Machine-learning estimates, not calculations

- beta-trisilicon tetranitride, complex formed by a Mg-for-Si substitution and C at an interstitial site (Mg<sub>Si</sub>–C<sub>i</sub>): estimated HSE06 hybrid DFT (remark: shallow levels aren't counted) (2−/4−) level relative to the valence band maximum 4.88 eV
- bixbyite scandium(III) oxide, diffusion of the Ni<sub>Sc</sub>-V<sub>Sc</sub> complex, q=-4: surrogate r2SCAN meta-GGA migration barrier 2.27 eV
- GaP in F-43m, C migration by the vacancy mechanism, zinc-blende, on P's site, paired with a vacancy of P, charge 0: ML-predicted HSE06 hybrid DFT migration barrier 2.68 eV
- 4H-SiC in P63mc, F on C's site next to Ge on C's site: ML-HSE06 hybrid DFT pairing energy (neutral defects, isolated defects minus complex) 1.12 eV